compound & space group & theory & estimated band gap [eV] \\
\hline
Sn3O4F4 & P3m1 & ML-hybrid DFT (HSE06) & 3.76 \\